Machine-learning estimates for real and hypothetical materials (not calculations).

When Y<sub>2</sub>SbO (P4/nmm) is calculated with ML-r2SCAN, the modulus of elasticity in shear is 41.3 GPa.